Task: estimate the ML-r2SCAN+rVV10 result for a single scandium impurity atom in rhombohedral elemental tin (Sn) (R3̄m).
Answer: heat of solution from its element 0.03 eV

Q: What does an ML model of the study of adsorption in HSE06 (starting from r2SCAN's structures) give for a (0 0 1)-oriented surface of tetragonal ZrMn₄C₄ (I4/m)?
A: The adsorption energy of H by HSE06 is -0.60 eV.

Q: What does ML-r2SCAN meta-GGA give for the Co/Si(111) contact?
A: The interface energy is 0.28 J/m².

Task: estimate the ML-r2SCAN+rVV10 with HSE06 band edges result for Fm-3m YH2(111) on Pnma Sr3SiO(010) (remark: this method failed a lab check).
Answer: electron barrier 0.59 eV

Q: What does ML-RPBE give for a (011̄2)-oriented surface of rhombohedral Mn₅Si₂C₃ (R3̄m)?
A: The adsorption energy of O by RPBE is -0.44 eV.

Task: estimate the ML-r2SCAN+rVV10 result for tetragonal cadmium indium telluride (CdIn₂Te₄) (I4̄) (remark: without LO-TO splitting).
Answer: highest zone-center phonon frequency 177 cm⁻¹

Q: What does ML-r2SCAN meta-GGA give for orthorhombic Tb₂Co₈SnH₄ (Pmmm)?
A: The resistivity at 300 K is 51 μΩ cm.

Q: What does ML-r2SCAN with HSE06 band edges give for Mg(Y) in monoclinic Y₂MnPdO₆ (P2₁/c) (remark: further charges may be stable)?
A: The transition level above valence band (0/-1) is 0.36 eV.

Q: What does ML-r2SCAN on a learned potential's paths give for Re migration by the vacancy mechanism in Re2C (P-3m1) (path: the easiest)?
A: The migration barrier is 2.82 eV.

Q: What does ML-r2SCAN meta-GGA give for orthorhombic Fe₃Al₂Si₄ (Cmcm)?
A: The estimated band gap is 0.00 eV.

Task: estimate the ML-r2SCAN meta-GGA result for rhombohedral Cu₄AlP₁₀ (R3m).
Answer: shear modulus 50 GPa

Q: What does ML-r2SCAN meta-GGA give for Pt4Ga3Al (R3)?
A: The bulk modulus is 184 GPa.

Task: estimate the ML-r2SCAN+rVV10 with HSE06 band edges result for CuCl(110) (F4̄3m)/KTbS₂(0001) (R3̄m) (remark: 4f levels left out).
Answer: valence offset (film less substrate) -1.79 eV

Q: What does ML-r2SCAN+rVV10 give for I-42d AgInSe2(110) on I4/mmm Ba3In2O6(001) (remark: this method failed a lab check)?
A: The work of separation is 0.68 J/m².

Q: What does ML-r2SCAN meta-GGA give for monoclinic Zn₅SiGeO₁₀ (Pm)?
A: The hole mass is 4.3 m_e.

Task: estimate the ML-r2SCAN meta-GGA result for the ZrB₁₂/Si(001) contact, with segregated Zn.
Answer: interface energy 1.36 J/m²

Task: estimate the ML-r2SCAN meta-GGA result for non-crystalline Sn₀.₈₃Zn₀.₁₂Zr₀.₀₅O₁.₈₈ (remark: a learned potential made the glass).
Answer: static dielectric constant 15.0

Task: estimate the ML-r2SCAN meta-GGA result for tetragonal Ba₃In₂O₅Se (P4/mmm).
Answer: bulk modulus 83 GPa

Q: What does ML-HSE06 hybrid DFT give for Rb6HgS4 (P63mc)?
A: The estimated band gap is 2.46 eV.

Task: estimate the ML-r2SCAN meta-GGA result for Zr3Sc3Ti4Nb8Cu6Ag3 (R3m).
Answer: plasma frequency 2.42 eV

Task: estimate the ML-r2SCAN+U result for the (10-2) surface of Pb2VO(AsO4)2 (P21/c).
Answer: surface energy 0.49 J/m²

Task: estimate the ML-r2SCAN+rVV10 result for the CuAl2-type Ta₂B(101)–Ir(001) interface (remark: this method failed a lab check).
Answer: work of separation 5.96 J/m²

Task: estimate the ML-r2SCAN meta-GGA result for Zn3Ge3Se2SO18 (Pmm2).
Answer: mean electron effective mass 0.42 electron masses

Q: What does ML-r2SCAN meta-GGA give for tetragonal Zr₅H₄S₂ (I4/mmm)?
A: The formation energy is -0.97 eV per atom.